Rough figures, taken from calculations and perturbed at random

We ran approximate HSE06 on substitutional Si on the Hf sublattice beside Sc substituting for Hf in baddeleyite-type HfO2 (remark: some electrons of Sc_Hf–Si_Hf(-3) may be the host's own; some electrons of Si_Hf(-2) may be the host's own) and found that its binding energy (positive if they attract) (Fermi level at the conduction band's bottom) is -0.1 eV.
We ran approximate HSE06 on Cd on Ga's site next to Ge on Ga's site in wurtzite GaN and found that its binding energy associated with Cd_Ga(0) + Ge_Ga(+1) → Cd_Ga–Ge_Ga(+1) is 0.58 eV.
When oxygen substituting for nitrogen paired with oxygen at a nitrogen site in wurtzite AlN is calculated with approximate HSE06, the binding energy for E_F pinned at mid-gap is -0.42 eV.
When S on C's site next to S on C's site in 4H-SiC is calculated with approximate HSE06, the complex binding energy for total charge +3 is -0.74 eV.
We ran approximate HSE06 on the 1NN complex of the Ga_Si substitutional defect with Zn on the Si sublattice in diamond cubic Si and found that its binding energy with the Fermi level at mid-gap is 0.87 eV.
When the 1NN complex of the La_Zr substitutional defect with Sc occupying one Hf site in HfZrO4 (Pc) (an ordered alloy) is calculated with approximate HSE06 (remark: the host may rearrange around La_Zr–Sc_Hf(+2); the host may rearrange around La_Zr(+1); the host may rearrange around Sc_Hf(+1)), the binding energy (attraction positive) for La_Zr(+1) + Sc_Hf(+1) → La_Zr–Sc_Hf(+2) is 0.97 eV.
We ran approximate HSE06 on a complex of a single Ge atom replacing Si and an interstitial H atom at nearest-neighbour separation in β-Si3N4 (remark: some electrons of Ge_Si–H_i(-3) may be the host's own) and found that its pair binding energy (Ge_Si(-2) + H_i(-1) → Ge_Si–H_i(-3)) is -1.03 eV.
When the first-neighbour pair formed by the Ca-on-La substitution and the H interstitial in rhombohedral LaAlO3 is calculated with approximate HSE06, the energy lowering upon pairing, Ca_La(0) + H_i(+1) → Ca_La–H_i(+1) is 0.31 eV.
When the first-neighbour pair formed by C on the O sublattice and Ca at a site normally held by Ga in β-Ga2O3 (C2/m) is calculated with approximate HSE06, the reaction energy gain for C_O(+1) + Ca_Ga(-1) → C_O–Ca_Ga(0) is 0.75 eV.
When the Hf_Al-V_O pair in theta-Al2O3 (C2/m) is calculated with approximate HSE06, the binding energy for E_F pinned at the conduction band's bottom is 0.99 eV.
We ran approximate HSE06 on a nearest-neighbor pair of a V_Ge vacancy and F substituting for O in tetragonal GeO2 (remark: F_O–v_Ge can rearrange into a lower defect; v_Ge(-4) may not be converged; v_Ge can rearrange into a lower defect) and found that its energy gain upon F_O(+1) + v_Ge(-4) → F_O–v_Ge(-3) is 2.63 eV.
When substitutional nitrogen on the oxygen sublattice next to a vacancy on the oxygen site in cassiterite (SnO2) is calculated with approximate HSE06, the binding energy in the neutral charge state is 0.86 eV.